ML-r²SCAN with HSE06 band edges predicts that Fe substituting for Ca in CaH2 (Pnma) (optimal growth conditions for forming the defect) (remark: further charges may be stable) has an energy of formation for net charge +1 with the electron chemical potential at the VBM of 1.02 eV. ML-r²SCAN+rVV10 with HSE06 band edges predicts that Bi on Cd's site in CdBiSbTe (R3m) (in the growth that favours it most) (remark: further charges may be stable) has an energy of formation for net charge +1 with the electron chemical potential at the VBM of 0.23 eV. ML-r²SCAN with HSE06 band edges predicts that Ru substituting for Ga in Ga2S3 (C2/m) (optimal growth conditions for forming the defect) (remark: further charges may be stable) has an energy of formation for net charge +1 with the electron chemical potential at the VBM of 0.31 eV. ML-r²SCAN+rVV10 with HSE06 band edges predicts that antisite Hg on the Te sublattice in MgHg3Te4 (I41/acd) (optimal growth conditions for forming the defect) (remark: further charges may be stable) has an energy of formation for net charge +1 with the electron chemical potential at the VBM of 0.81 eV. ML-r²SCAN+rVV10 with HSE06 band edges predicts that Cr substituting for Te in CdAlSbTe (R3m) (optimal growth conditions for forming the defect) (remark: further charges may be stable) has an energy of formation for net charge +1 with the electron chemical potential at the VBM of 1.91 eV. ML-r²SCAN+rVV10 with HSE06 band edges predicts that N substituting for Se in AgMgGaSe3 (Cm) (optimal growth conditions for forming the defect) (remark: further charges may be stable) has an energy of formation for net charge +1 with the electron chemical potential at the VBM of 3.58 eV. ML-r²SCAN with HSE06 band edges gives Cl on O's site in ScAlO3 (Pna21) (in the growth that favours it most) (remark: further charges may be stable) an energy of formation for net charge +1 with the electron chemical potential at the VBM of -1.74 eV. ML-r²SCAN+rVV10 with HSE06 band edges gives La substituting for Ba in Ba4Bi2O (I4mm) (optimal growth conditions for forming the defect) (remark: further charges may be stable) an energy of formation for net charge +1 with the electron chemical potential at the VBM of -0.84 eV.